Estimated by a model fitted to DFT

According to ML-predicted HSE06, interstitial Cu next to interstitial Cu in monoclinic HfO2 [P21/c] has a charge-conserving binding energy for Cu_i(+2) + Cu_i(+2) → Cu_i–Cu_i(+4) of -0.65 eV. At the ML-estimated HSE06 level, a missing aluminum atom beside substitutional lutetium on the aluminum sublattice in wurtzite AlN [P63mc] shows a pair binding energy at total charge -1 of 0.52 eV. At the surrogate HSE06 level, the C_Al-Sn_Al complex in α-Al2O3 shows a neutral complex dissociation energy of 2.26 eV. According to estimated HSE06, a complex of a Ni atom at an interstitial site and an extra, interstitial O atom in silicon has a binding energy for all-neutral constituents of 0.36 eV. At the surrogate HSE06 level, C on O's site next to W on Zr's site in monoclinic ZrO2 [P21/c] shows an energy released by the reaction C_O(+4) + W_Zr(+2) → C_O–W_Zr(+6) of -0.52 eV. At the ML-HSE06 level, N occupying one Si site in the first coordination shell of one Na atom in an interstitial position in 4H-SiC shows a neutral binding energy of 2.15 eV. At the surrogate HSE06 level, the Sr-on-Ga substitution directly beside an extra Co atom between lattice sites in InGaZnO4 [P2/m] (an ordered alloy) shows a binding energy (positive if they attract) (Sr_Ga(0) + Co_i(+2) → Sr_Ga–Co_i(+2)) of 0.92 eV. At the ML-predicted hybrid DFT (HSE06) level, Ge on Ga's site next to interstitial vanadium (V, which isn't a vacancy) in wurtzite GaN [P63mc] shows a pairing energy for (Ge_{Ga}-vanadium_{i})[4+] from Ge_{Ga}[1+] + vanadium_{i}[3+] (> 0 is attractive) of -1.47 eV.